Calculated results with some random noise added

{"formula": "wurtzite AlN", "case": "O on N's site next to interstitial N", "xc": "approximate HSE06", "binding energy (positive if they attract) (between neutral defects) [eV]": 3.78}
{"formula": "α-quartz SiO2", "sg": "P3221", "case": "carbon atom occupying a silicon site next to a P_Si substitution", "xc": "approximate HSE06", "binding energy associated with C_Si(0) + P_Si(+1) → C_Si–P_Si(+1) [eV]": 0.16}